Machine-learning estimates for known or invented materials (not first-principles results).

ML-DFT-r2SCAN run on SnSeS [P21/c] finished: clamped-ion permittivity ε∞ computed with the r2SCAN functional = 5.8
ML-DFT-r2SCAN run on Ta₃Sb/β-Ga₂O₃ (-201) metal-semiconductor junction finished: energy per unit interface area = -1.4 J/m2
ML-r2SCAN+rVV10 run on AgGaSe2 [I-42d] finished: αV/3 at room temperature = 6 ×10⁻⁶ K⁻¹
ML-DFT-r2SCAN run on Hf–H glass (92 at.% Hf and 8 at.% H, density 2.293 g/cm³) (remark: a learned potential made the glass) finished: DC dielectric constant = 16
an ML model of a dielectric-dependent hybrid with spin–orbit coupling run on β-Al0.25Ga1.75O3/β-Al0.5In0.5GaO3 on β-Al0.5Ga1.5O3(010) (remark: this method failed a lab check) finished: CBO (second layer − the first layer) = -0.4 eV
ML-r2SCAN with HSE06 band edges run on Be₄B/diamond (001) metal-semiconductor junction (remark: this method failed a lab check) finished: Schottky barrier height for electrons = 4.5 eV
ML-r2SCAN+rVV10 on a learned potential's paths run on Sn₃PbTe₄ [Pm-3m, #221], Te interstitial migration, path: the easiest finished: migration energy ΔEm = 0.1 eV
ML-r2SCAN+rVV10 run on Na₃CsTe₂ [P-4m2, #115] finished: electron effective mass m* = 0.26 m_0
ML-r2SCAN and r2SCAN+rVV10 run on Cd₅At₆Br₄ [Pbcn, #60] finished: static dielectric constant = 10
ML-DFT-r2SCAN run on NaCa₃Sb₃ [R-3, #148] finished: Tr(κL)/3 of the isotopically pure material at room temperature (BTE, r2SCAN functional) = 1.4 W/mK
ML-DFT-r2SCAN run on HoSeF [R-3m, #166] (remark: without LO-TO splitting) finished: highest phonon wavenumber at q = 0 (without LO–TO splitting) = 344 cm^-1
ML-HSE06 with spin–orbit coupling run on MgSSe (Se fraction 0.1875)/Ge heterostructure on a (001) Ge substrate (remark: this method failed a lab check) finished: VBO (first layer − the second layer) = -2.4 eV